Estimates, from a fitted model

# ML-estimated thermal conductivity [W/mK]; ML-estimated mean atomic volume [Å³]
CeSrS4: 1.4 24
ZrGaIr: 9 17.0
LaGa0.56Si1.44: 14 22
AgNaI2: 0.35 33
Tl0.25Li0.75AlSe2: 1.1 24
Y2NiO4: 3.6 12.1
Ca3.38Y0.62Bi3: 1.1 32
LiY0.19Lu0.81F4: 3.8 11.7
Zr6Fe0.85Ba0.15Te2: 7.9 22
CaTiSe3: 0.77 23
Sm3Ga5Se12: 1.0 25
SrHf(BiO3)2: 1.2 15.1
Nd6NiSb2: 2.3 29
Rb3Bi2I6Br3: 0.23 42
NbSeO: 4.5 17.5
FeP3: 18 13.9